Pd2RhSe4 (space group P-1); ML-DFT (r2SCAN); plasma frequency: 2.97 eV
film of tetragonal In2S3 (001) on hexagonal GaN (10-10); ML-r²SCAN+rVV10 with HSE06 band edges; valence band step from GaN to In2S3: -0.09 eV
rhombohedral LaH2Cl (space group R-3m, #166), (0001)-oriented surface; ML-r²SCAN+rVV10; VBM depth below vacuum: 6.22 eV
triclinic Cs4GeO4 (space group P-1, #2); ML-DFT (r2SCAN); total (electronic + ionic) dielectric constant: 10.3